1. YTeAuS (R-3m, rhombohedral): ML-HSE06 predicted E_g^dir 1.43 eV
2. Na2MgO2 (P2_1/c, monoclinic): ML-r2SCAN double refraction 0.019
3. Al2Sn3S8 (I41/amd): ML-r²SCAN+rVV10 θ_Debye 280 K
4. amorphous Co73Ni19Ta8: ML-r2SCAN (remark: a learned potential made the glass) average coordination number Z 12.5
5. K3TlCl6 (P21/c): ML-r²SCAN+rVV10 shifted to the HSE06 gap ν_d 23.4
6. Pd8Au2P (Immm, orthorhombic): ML-r2SCAN C_abs/V of a small sphere in water (400–700 nm) 18.7 μm²/μm³
7. Mg2Rh3Pd (Cmmm, orthorhombic): ML-r2SCAN interband contribution to ε_2 at 1.25 eV 29.9
8. Zr3ZnCu3Ni2 (I4/mmm): ML-r2SCAN reflectance at the local minimum of the reflection spectrum 50.2 %
9. InHg2 (P6_3/mmc, hexagonal): ML-r2SCAN F_vib(298 K) -100 meV/atom
10. NbSc2 (Fd-3m, cubic): ML-r2SCAN root mean square (RMS) electron velocity on the Fermi surface 1.95 ×10⁵ m/s
11. La2AgPd4Zn3 (P-4m2): ML-r2SCAN C_abs/V of a small sphere in water (400–700 nm) 22.3 μm²/μm³
12. SrAgIn (Fddd, orthorhombic): ML-r2SCAN interband contribution to ε_2 at 3 eV 5.70